Rough figures, taken from calculations and perturbed at random.

Approximate r2SCAN meta-GGA predicts the shift of the band offsets (GaAs less Ge) for C in place of Ge at the interface of GaAs on Ge(110) (0.73×10¹⁴ per cm²) to be about 0.0 eV.
The short answer is that the approximate HSE06 hybrid DFT shift of the band offsets (Ge less Si0.25Ge0.75) for Ge on (001)-oriented Si0.25Ge0.75 with C occupying Ge or Si lattice sites at the interface (areal density 1.59 × 10¹⁴ cm⁻²) (remark: the alloy is an ordered stand-in) is about -0.03 eV.
Question: For AlP0.25As0.75/AlP0.4375As0.5625 grown on AlAs0.75P0.25(001), what is the hole barrier from the first layer into the second in approximate HSE06 + SOC? Answer: 0.2 eV.
The binding energy (positive if they attract) (Sr_La(-1) + v_La(-3) → Sr_La–v_La(-4)) obtained with approximate HSE06 hybrid DFT for Sr on La's site next to a vacancy of La in rhombohedral LaAlO3 (R-3c) is about -0.39 eV.
If you need the binding energy (positive if they attract) (Na_Mg(-1) + v_Mg(+1) → Na_Mg–v_Mg(0)) for the sodium–vacancy complex (Na_Mg–V_Mg) in magnesia (Fm-3m, #225), approximate HSE06 hybrid DFT gives 0.62 eV.
The approximate r2SCAN meta-GGA data give the metastable transition level above valence band (+6/+5) for C on O's site next to W on Hf's site in HfZrO4 (Pc, an ordered alloy) (remark: the host may rearrange around C_O–W_Hf(+6); C_O–W_Hf(+6) may not be converged) as about 2.01 eV.
For the arsenic dopant replacing silicon at site 2 of atomic plane 4 (coordinated by 4 Si) at the interface between silicon and amorphous Co0.50Si0.50, sample 2, we find the approximate r2SCAN (Ansatz, on VASP's structure) segregation energy from the bulk to be -0.57 eV.
